ML estimates (not simulated directly).

ML-r²SCAN run on Ag3GeS4 [I-42m] finished: predicted energy gap = 0.00 eV
ML-DD-RSH-CAM run on Ra3Y2O6 [I4/mmm], point defect V_O (remark: further charges may be stable) finished: (+1/0) level relative to the valence band maximum = 4.44 eV
ML-r²SCAN+rVV10 with HSE06 band edges run on SnO(001) on a cubic PbTiO3(110) substrate finished: VBO (SnO − PbTiO3) = 1.81 eV
ML-r²SCAN run on Rb2(OH)Br [P21/m] finished: average lattice thermal conductivity κL at 300 K without isotope scattering (Boltzmann transport equation, r2SCAN) = 0.89 W/mK
ML-r²SCAN+U run on Na3Ni2O7 [Cmc21] finished: shear modulus = 38.1 GPa
ML-r²SCAN+rVV10 run on amorphous As30Ge17S40Se13 (remark: a learned potential made the glass) finished: tensile modulus = 17.6 GPa
ML-HSE06 run on CsBSe3(010) surface [P21/c], from the bulk band edges finished: ionization potential = 4.65 eV
ML-r²SCAN run on PdCo2Pt [P4/mmm] finished: shear modulus = 90 GPa
ML-r²SCAN+rVV10 run on amorphous W69H31 (mass density 2.796 g cm⁻³) (remark: a learned potential made the glass) finished: energy of formation ΔEf = 0.50 eV per atom
ML-r²SCAN with hybrid band edges run on 1L MoS2/Ga2Ge2O7 interface (remark: a learned potential made the glass; this method failed a lab check) finished: electron tunneling barrier = 0.24 eV
ML-r²SCAN run on EuAg2PdO3F2 [P-3m1] finished: unscreened plasma frequency = 1.15 eV
ML-r²SCAN run on CaLaAgSe3 [P21/m], temperature: 300 finished: average lattice thermal conductivity κL at 300 K without isotope scattering (Boltzmann transport equation, r2SCAN) = 1.24 W/mK